Surrogate-model predictions for known or invented materials (not calculations).

According to ML-DFT-HSE06, In on Cd's site in Cu2CdSiSeS3 in Cm (remark: further charges may be stable) has an ε(+1/0) − E_v of 1.7 eV. According to ML-r2SCAN+U+rVV10, Co4Cu3N2F22 in Pmma (remark: without LO-TO splitting) has a highest-frequency Γ mode without LO–TO splitting of 1312 cm^-1. At the ML-DFT-r2SCAN level, a stack with a mixed oxide of strontium (50%) and lanthanum (50%) between amorphous SiO2 and amorphous HfO2 (remark: a learned potential made the glass; this method failed a lab check; the HfO2 is largely crystalline) shows a shift in threshold voltage of -0.95 V. At the ML-DFT-HSE06 level, AgScSe3Sr in No. 11 shows an estimated band-gap energy of 1.4 eV. At the ML-r2SCAN on a learned potential's paths level, Si migration by the interstitial mechanism in CrSi2 in P6222 (path: the easiest) shows a migration energy of 0.8 eV. According to ML-DFT-r2SCAN, CoP2Ti6 in No. 189 has a free-carrier plasma frequency of 2.9 eV. At the ML-DFT-r2SCAN level, K4Mo2O6S2·3H2O in No. 15 shows an electronic dielectric constant of 2.8. According to ML-DFT-r2SCAN, BaGa2In3 in No. 63 has a modulus of rigidity of 15 GPa.